Machine-learning estimates, not calculations

formula	symmetry	system	method	remark	result
diamond	-	magnesium replacing a carbon atom paired with interstitial nitrogen	surrogate HSE06	shallow levels aren't counted	depth of the +2/+1 level below the CBM 4.81 eV
2H-WSe2	-	one Cr atom in an interstitial position paired with the P-on-W substitution at nearest-neighbour distance	ML-estimated HSE06	-	E_B (neutral) 1.91 eV
4H-SiC	P63mc	F occupying one C site and a single Al atom replacing Si on neighbouring sites	estimated HSE06	shallow levels aren't counted	transition level above valence band (+2/0) 1.56 eV
quartz (SiO2)	P3221	C_O-Cr_i complex	ML-HSE06	shallow levels aren't counted	transition level above valence band (+1/0) 3.92 eV
rutile TiO2	-	P occupying one Ti site paired with an interstitial N atom at nearest-neighbour distance	ML-predicted HSE06	-	binding energy (positive if they attract) (P_Ti(+1) + N_i(-1) → P_Ti–N_i(0)) 0.61 eV
HfZrO4	Pc	tungsten on the hafnium site beside a Sc_Zr substitution, an ordered alloy	estimated HSE06	shallow levels aren't counted	0/-1 transition level relative to the CBM (downward) 1.91 eV
zinc-blende ZnTe	-	Hf on Zn's site next to interstitial O	estimated HSE06	shallow levels aren't counted	+2/0 ionization level above the VBM 1.44 eV
silicon	-	complex of a single Mn interstitial and one S atom in place of a host Si atom at nearest-neighbour separation	ML-predicted HSE06	-	binding energy of the +1 complex 1.56 eV
ferroelectric orthorhombic HfO2	-	nearest-neighbour pair of one Be atom in an interstitial position and the Be_i defect	surrogate HSE06	-	binding energy (attraction positive) for Be_i(-2) + Be_i(0) → Be_i–Be_i(-2) 0.79 eV
ZrSiO4	I41/amd	As interstitial carrying total charge +3, zircon-type	ML-predicted HSE06	-	migration energy 1.29 eV
zinc-blende GaAs	F-43m	C on Ga's site next to interstitial F	ML-HSE06	-	binding energy (positive if they attract) (Fermi level at mid-gap) 0.72 eV
zinc-blende InP	-	extra, interstitial lithium atom paired with interstitial manganese	ML-predicted HSE06	-	fixed-charge binding energy (q = +1) 0.17 eV